Ba8InCr7F40 (P1)
functional: ML-r2SCAN+U
remark: without LO-TO splitting
top zone-centre optical mode: 628 cm^-1

Co2RhPt (Pmm2)
functional: ML-r²SCAN
predicted energy gap: 0.0 eV

indium aluminum arsenide (InAl2As3) (Cc), beryllium-on-aluminum substitution
functional: ML-HSE06
remark: further charges may be stable
trap level Et − Ev (0/-1): 0.0 eV

ZnTeO4 (P2/c), (1 1 0) slab, from the bulk band edges
functional: ML-r²SCAN
ionization potential: 8.5 eV

Cs4MgBi2 intermetallic (R-3m), lead-on-bismuth substitution
functional: ML-HSE06
remark: further charges may be stable
trap level Et − Ev (0/-1): 0.8 eV

Nb impurity in Ni at T = 450 K
functional: ML-r²SCAN
grain boundary segregation free energy: -0.6 eV

Ca5As3I (P63/mcm)
functional: ML-r2SCAN+rVV10
heat of formation: -1.5 eV atom⁻¹

MgB36N36 (P-3m1), paired B-on-Mg and Mg-on-B antisites, charge: 0
functional: ML-r²SCAN
E_f (close antisite pair): 5.4 eV

In0.125Al0.25Ga0.625N/In0.125Al0.875N heterojunction, strained to GaN (0001)
functional: ML-HSE06 with spin–orbit coupling
remark: this method failed a lab check
CBO (In0.125Al0.875N − In0.125Al0.25Ga0.625N): 0.7 eV

CaNd4Sb4Te (I4/mmm)
functional: ML-r²SCAN
shear modulus: 34 GPa

a-SiScON (33.4 at.% Si, 3.7 at.% Sc, 44 at.% O and 18.9 at.% N)
functional: an ML model of a learned potential
ρ_mass: 2.6 g/cm3

orthorhombic BaAg2(011)/γ-Sr2GeSe4(010) stack, lattice match 2
functional: ML-r2SCAN+rVV10
remark: this method failed a lab check
work of interfacial separation: 1.0 J m-2

a-Se-Sb-Ge-Si (21 at.% Sb, 10 at.% Ge and 8 at.% Si, balance Se)
functional: an ML model of a learned potential
ρ_mass: 4.4 g/cm3

Ti2SbNi3 (P63/mmc), (10-10) surface
functional: ML-r²SCAN
E_vac − EF: 4.3 eV

Ga2Ge2S (I41/amd)
functional: ML-r²SCAN
K0: 66 GPa

MnGa2Al intermetallic (I-4m2), (1 0 0) slab
functional: ML-r2SCAN+rVV10
E_vac − EF: 4.4 eV

TiSi on a-HfO2
functional: ML-r²SCAN
remark: a learned potential made the glass; this method failed a lab check
effective work function: 3.7 eV

P42/mnm SnO2(101) on Fddd SrN6(001)
functional: ML-r2SCAN+rVV10 with HSE06 band edges
VBO (SnO2 − SrN6): -0.8 eV

ScAl3GaFe3O12 (P-1)
functional: ML-r2SCANh
static εr: 15

NbZrMnK5O5F6 (P-1)
functional: ML-r2SCAN+rVV10
effective mass of electrons: 2.7 m_e

Pm-3m SrMg(110) on Ima2 Ba2In2O5(100)
functional: ML-r2SCAN+rVV10
remark: this method failed a lab check
work of interfacial separation: 3.1 J m-2

tetragonal AlInAs2(100) [zincblende (110)] on a tetragonal MgH2(100) substrate, lattice match 3
functional: ML-r2SCAN+rVV10 with HSE06 band edges
VBO (AlInAs2 − MgH2): 2.6 eV

Fm-3m YSb(100) on Ibam Ba2ZnSb2(010)
functional: ML-r2SCAN+rVV10 with HSE06 band edges
remark: this method failed a lab check
n-type Schottky barrier height: 0.5 eV

scandium indium tungsten oxide (ScInW2O8) (P-3m1), (01-12) slab, from the bulk band edges
functional: ML-r2SCAN+U
ionization potential: 7.1 eV